These calculated values have been blurred a little, so none is exact.

The approximate DFT (r2SCAN) functional places the transition level (+1/+3) above E$_v$ for Cl on O's site next to Sn on Zn's site in wurtzite ZnO (P63mc) at about 1.37 eV.
The approximate DFT (r2SCAN) result for the triple acceptor level (-3/-2) above E$_v$ of the titanium-vacancy pair ($\mathrm{Ti_{Si}}$–$\mathrm{V_{Si}}$) in 4H-SiC (remark: Ti_Si–v_Si can rearrange into a lower defect) is 1.98 eV.
For the transition level (-2/+2) above E$_v$ for Ba on Hf's site next to C on O's site in monoclinic HfO2 (P21/c) (remark: Ba_Hf–C_O(-2) has rearranged away from the named sites; the host may rearrange around Ba_Hf–C_O(-2)), the approximate DFT (r2SCAN) value is 2.08 eV.
For the donor level (0/+1) above E$_v$ of La on Hf's site in monoclinic HfO2 (P21/c) (remark: the host may rearrange around La_Hf(+1)), approximate PBE0 yields about 0.92 eV.
Entry for the nitrogen-yttrium pair ($\mathrm{N_{O}}$–$\mathrm{Y_{La}}$) in hexagonal La$_2$O$_3$ (No. 164) (remark: the host may rearrange around N_O–Y_La(+3); the host may rearrange around N_O–Y_La(+2)): approximate DFT (r2SCAN) triple donor level (+2/+3) above E$_v$ = 0.88 eV.
The double acceptor level (-2/-1) above E$_v$ for the scandium-vacancy pair ($\mathrm{Sc_{Al}}$–$\mathrm{V_{Al}}$) in w-AlN (remark: Sc_Al–v_Al can rearrange into a lower defect), according to approximate PBE0, is 2.5 eV.
For the strontium-vacancy pair ($\mathrm{Sr_{Hf}}$–$\mathrm{V_{O}}$) in ordered Hf$_{0.5}$Zr$_{0.5}$O$_2$ (No. 7, an ordered alloy), we find the approximate PBE0 transition level (-4/-2) above E$_v$ to be 5.75 eV.
Approximate DFT (r2SCAN) | a fluorine atom occupying an oxygen lattice site in cubic Y$_2$O$_3$ | transition level (-1/+1) above E$_v$ | about 3.81 eV
